Estimated by a model fitted to DFT

surrogate r²SCAN+rVV10 run on film of Lu2WO6(001) [P2/c] on BiAlO3(11-20) [R3c] finished: interface separation energy = 2.6 J m⁻²
surrogate r²SCAN+rVV10 run on film of SrHfO3(010) [Pnma] on SrTiO3(110) [Pm-3m] finished: interface separation energy = 1.6 J m⁻²
surrogate r²SCAN+rVV10 run on film of TaSb2(001) [C2/m] on CoSi(110) [P213] finished: interface separation energy = 3 J m⁻²
surrogate r²SCAN+rVV10 run on film of Ti2N(110) [P42/mnm] on TiAl(110) [P4/mmm] finished: interface separation energy = 3.2 J m⁻²
surrogate r²SCAN+rVV10 run on film of Ti3InN(111) [Pm-3m] on Mo3Te4(10-11) [R-3] finished: interface separation energy = 1.9 J m⁻²
surrogate r²SCAN+rVV10 run on Sr(001) on Ta2Si(112) (CuAl2 structure) (remark: this method has passed no lab check, and failed one on pairs that react) finished: work of interfacial separation per unit area = 1.8 J m⁻²
surrogate r²SCAN+rVV10 run on film of CoGe(001) [C2/m] on Mg(10-10) [P63/mmc] finished: interface separation energy = 2.5 J m⁻²
surrogate r²SCAN+rVV10 run on film of TaC(100) [Fm-3m] on ThN(100) [Fm-3m] finished: interface separation energy = 2.1 J m⁻²
surrogate r²SCAN+rVV10 run on AlN(10−10) (wurtzite structure)–Ag(111) interface (remark: this method failed its lab check) finished: work of interfacial separation per unit area = 1.5 J m⁻²
surrogate r²SCAN+rVV10 run on film of Y2C(10-14) [R-3m] on NbC(100) [Fm-3m] finished: interface separation energy = 2.3 J m⁻²
surrogate r²SCAN+rVV10 run on film of AuSn(10-10) [P63/mmc] on Re(10-10) [P63/mmc] finished: interface separation energy = 2.7 J m⁻²
surrogate r²SCAN+rVV10 run on I4/mcm Mo5Si3(110) on P213 PdGa(110) finished: interface separation energy = 3.6 J m⁻²
surrogate r²SCAN+rVV10 run on I4/mcm Cr5B3(101) on P63/mmc Sm(0001) finished: interface separation energy = 3.9 J m⁻²
surrogate r²SCAN+rVV10 run on NbC(110) (rock salt structure)–V(110) interface (remark: this method has passed no lab check, and failed one on pairs that react) finished: work of interfacial separation per unit area = 5.3 J m⁻²
surrogate r²SCAN+rVV10 run on SrMoO4(001) (scheelite structure)–Cu3Au(111) interface (remark: this method failed a lab check: a work of adhesion's change between two substrates) finished: work of interfacial separation per unit area = 0.6 J m⁻²
surrogate r²SCAN+rVV10 run on film of Zr3Te(110) [I-4] on BiOBr(001) [P4/nmm] (remark: this method failed a lab check: work of separation) finished: interface separation energy = 1.5 J m⁻²
surrogate r²SCAN+rVV10 run on film of Ti6Ge5(110) [Ibam] on ZrS3(001) [P21/m] (remark: this method failed a lab check: work of separation) finished: interface separation energy = 2 J m⁻²
surrogate r²SCAN+rVV10 run on film of K(100) [Im-3m] on TiW(111) [Fd-3m] [bcc (111)] finished: interface separation energy = 0.8 J m⁻²
surrogate r²SCAN+rVV10 run on film of Hf5Ge3(10-10) [P63/mcm] on TaB(010) [Cmcm] finished: interface separation energy = 4.9 J m⁻²
surrogate r²SCAN+rVV10 run on P4mm PbTiO3(100) on F-43m ZnSe(110) finished: interface separation energy = 0.6 J m⁻²
surrogate r²SCAN+rVV10 run on I4/mmm VNi3(112) on Fm-3m Al(111) finished: interface separation energy = 4 J m⁻²
surrogate r²SCAN+rVV10 run on film of Ir3Si(101) [I4/mcm] on TaNi3(010) [Pmmn] finished: interface separation energy = 5.3 J m⁻²
surrogate r²SCAN+rVV10 run on film of PtSn2(110) [Fm-3m] on La2Zr2O7(110) [Fd-3m] (remark: this method failed a lab check: work of separation) finished: interface separation energy = 0.6 J m⁻²
surrogate r²SCAN+rVV10 run on film of KF(100) [Fm-3m] on Ba2PdF6(100) [Cmce] finished: interface separation energy = 0.4 J m⁻²
surrogate r²SCAN+rVV10 run on film of TaSb2(10-1) [C2/m] on Cu3Au(111) [Pm-3m] finished: interface separation energy = 1.6 J m⁻²
surrogate r²SCAN+rVV10 run on film of PrMg(100) [Pm-3m] on K3OI(100) [Pm-3m] (remark: this method failed a lab check: work of separation) finished: interface separation energy = 1.1 J m⁻²
surrogate r²SCAN+rVV10 run on film of ScAs(100) [Fm-3m] on Zr2Ni(110) [I4/mcm] finished: interface separation energy = 2.3 J m⁻²
surrogate r²SCAN+rVV10 run on film of Zr2Ni(211) [I4/mcm] on Al(100) [Fm-3m] finished: interface separation energy = 3.7 J m⁻²
surrogate r²SCAN+rVV10 run on film of BaNbO3(110) [Pm-3m] on LaMg(110) [Pm-3m] finished: interface separation energy = 2.4 J m⁻²
surrogate r²SCAN+rVV10 run on film of LuMg(100) [Pm-3m] on Au(111) [Fm-3m] finished: interface separation energy = 3.9 J m⁻²
surrogate r²SCAN+rVV10 run on Fm-3m Fe3Al(111) on P42/nmc ZrO2(101) (remark: this method failed a lab check: work of separation) finished: interface separation energy = 1.6 J m⁻²
surrogate r²SCAN+rVV10 run on film of LaCu2(10-11) [P6/mmm] on TaN(100) [Fm-3m] finished: interface separation energy = 1.8 J m⁻²